Within ML-r²SCAN, CaCs₂Se₂ (Ibam) (temperature: 300) is found to have a mean lattice thermal conductivity with one isotope of each element at 300 K by the Boltzmann equation in r2SCAN of 0.63 W/(m K).

In0.1875Al0.6875Ga0.125N/Al0.0625Ga0.9375N on GaN(10−10) was studied in ML-HSE06 + SOC (remark: this method failed a lab check), where its hole barrier from the first layer into the second equals -0.26 eV.

Within ML-r²SCAN, Al₂Mg₃Se₆ (R3) is found to have a predicted band gap of 2.73 eV.

Within ML-HSE, a-Al₀.₅₁La₀.₂₇Ta₀.₂₂O₁.₇₂ (remark: a learned potential made the glass) is found to have a predicted gap with tail states of 5.28 eV.

Within ML-rev-vdW-DF2, MgSb₂Se₄ (P4̄2m) is found to have a predicted band gap of 0.45 eV.

Selenium on the calcium site in zincblende CaSe was studied in ML-r2SCAN with HSE06 band edges (remark: further charges may be stable), where its transition level above valence band (+1/0) equals 0.96 eV.

BaO₆PoRu (Cc) was studied in ML-r2SCAN and HSE06, where its static dielectric constant equals 18.5.

TiTaV2Ge2 (P4mm) was studied in ML-r²SCAN, where its predicted band gap equals 0.00 eV.